Q: What does ML-r²SCAN+rVV10 give for trigonal Mn2InTiTe5 (P3, No. 143)?
A: The plasma frequency is 0.78 eV.

Task: estimate the ML-r²SCAN result for cubic Mg16Pt9 (F-43m, No. 216).
Answer: estimated band gap 0.00 eV